Estimated by a model fitted to DFT

At the estimated r²SCAN+rVV10 level, a film of ZrGe(001) on Ba₂HfS₄(110) (remark: this method failed a lab check: work of separation) shows a work of separation W_sep of 0.97 J/m2.

At the estimated r²SCAN+rVV10 level, a film of ScGe(010) on CuAl(101̄) shows a work of separation W_sep of 2.4 J/m2.

At the estimated r²SCAN+rVV10 level, a film of Re(0001) on GaAs(100) (remark: this method failed a lab check: work of separation) shows a work of separation W_sep of 2.87 J/m2.

According to estimated r²SCAN+rVV10, a film of LaH₂(111) on Ir(100) has a work of separation W_sep of 3.83 J/m2.